Predictions of a model fitted to DFT for known or invented materials (not first-principles results).

formula & space group & case & method & remark & result \\
\hline
Ga$_9$AlSb$_2$P$_8$ & P$\bar{4}$, No. 81 & - & ML-r2SCAN+rVV10 & - & formation energy -0.44 eV/atom \\
Ca(SeCN)$_2$ & C2/c, No. 15 & Se on the N site & ML-hybrid DFT (HSE06) & further charges may be stable & transition level above valence band (0/-1) 2.28 eV \\
amorphous Sc57Sb32Al11 oxynitride with 35% N & - & - & ML-DFT (r2SCAN) & a learned potential made the glass & formation energy -2.18 eV/atom \\
LaPtAs & C2/m, No. 12 & - & ML-DFT (r2SCAN) & - & plasma frequency 1.91 eV \\
O-terminated diamond(110) contacted by MgGa$_2$ & - & - & ML-r2SCAN with HSE06 band edges & this method failed a lab check & electron barrier 3.80 eV \\
amorphous gallium strontium tantalum scandium oxynitride (Sr/(Ga+Sr+Ta+Sc) = 0.13, Ta/(Ga+Sr+Ta+Sc) = 0.07, Sc/(Ga+Sr+Ta+Sc) = 0.07, N/(N+O) = 0.06) & - & - & an ML model of a learned potential & - & density 4.63 g/cm³ \\
amorphous Ti78Zr11Al11 oxide & - & - & ML-r2SCAN with HSE06's shift & a learned potential made the glass; this method failed a lab check & estimated Tauc gap 4.07 eV \\
(116) Hf$_3$Zr$_2$Ta$_2$Ti surface & I$\bar{4}$m2, No. 119 & - & ML-DFT (r2SCAN) & - & surface energy 1.93 J/m2 \\
single-layer BiOI contacted by 1T-TaSe$_2$ & - & - & ML-r2SCAN+rVV10 & - & unrelaxed work of separation 0.24 J/m² \\
Ni$_3$Ga$_4$O$_9$ & C2/m, No. 12 & - & ML-DFT (r2SCAN) & - & electron effective mass 0.30 m_e \\
GeN$_2$ & Pa$\bar{3}$, No. 205 & O-on-Ge substitution & an ML model of the study of a defect (r2SCAN, against HSE06's band edges) & further charges may be stable & defect's formation energy in mid-gap, under the growth that favours it 5.33 eV \\
Ga$_2$AsP(001) contacted by Mo$_3$Ga & - & - & ML-DFT (r2SCAN) & - & interface energy 1.33 J/m² \\
a-Al$_{0.52}$Si$_{0.35}$Ca$_{0.13}$O$_{1.61}$ & - & - & ML-DFT (r2SCAN) & a learned potential made the glass & static dielectric constant 7.04 \\
KMgZn2(BO3)2F & P-31c & (11-20) surface, from the bulk band edges & ML-DFT (r2SCAN) & - & ionization potential 7.09 eV \\
LaAu$_5$S$_4$ & P$\bar{1}$, No. 2 & - & ML-DFT (r2SCAN) & - & formation energy -0.62 eV/atom \\
Pm-3m PaIr3(100) on P4/nmm PrOCl(001) & - & - & ML-r2SCAN+rVV10 with HSE06 band edges & this method failed a lab check; 4f levels left out & electron barrier 2.22 eV \\